formula; symmetry; case; functional; result
Ga3Al3O8; Cm; (021) surface, from the bulk band edges; ML-r²SCAN; E_vac − E_VBM 6.49 eV
Sr2ZrO2S2; I4/mmm; -; ML-r²SCAN; conduction-band effective mass 0.59 m₀